Approximate values: calculated results with some random noise added.

Estimated E_form(vacancy) for the chromium–vacancy pair moving on the aluminum sublattice in aluminum (Al) (remark: The lowest form has the vacancy as far from the guest as the definition allows, so they may repel, and be kept together only by the definition) (approximate DFT (r2SCAN)): 0.8 eV.
Approximate DFT (r2SCAN) puts the E_form(vacancy) for Ru migration by the vacancy mechanism in Ta (Im-3m, bcc, on Ta's site, paired with a vacancy of Ta) at about 2.69 eV.
Here the E_form(vacancy) for the palladium–vacancy pair moving on the tungsten sublattice in tungsten (W) is given by approximate DFT (r2SCAN) as about 3.84 eV.
Property: E_form(vacancy); system: the gallium–vacancy pair moving on the copper sublattice in copper (Cu); approximate DFT (r2SCAN) value: about 1.54 eV.
The approximate DFT (r2SCAN) result for the E_form(vacancy) of Re migration by the vacancy mechanism in Ir (Fm-3m, fcc, on Ir's site, paired with a vacancy of Ir) is 1.34 eV.
With approximate DFT (r2SCAN), the E_form(vacancy) for the palladium–vacancy pair moving on the iridium sublattice in iridium (Ir) is about 1.5 eV.
The approximate DFT (r2SCAN) prediction for the E_form(vacancy) of the silicon–vacancy pair moving on the ruthenium sublattice in ruthenium (Ru) is 2.79 eV.
In approximate DFT (r2SCAN), the E_form(vacancy) associated with the palladium–vacancy pair moving on the tungsten sublattice in tungsten (W) is 4.05 eV.
For Si migration by the vacancy mechanism in W (Im-3m, bcc, on W's site, paired with a vacancy of W), the approximate DFT (r2SCAN) E_form(vacancy) is about 3.3 eV.
Approximate DFT (r2SCAN) E_form(vacancy) for the tungsten–vacancy pair moving on the tantalum sublattice in bcc tantalum (Im-3m): 2.80 eV.
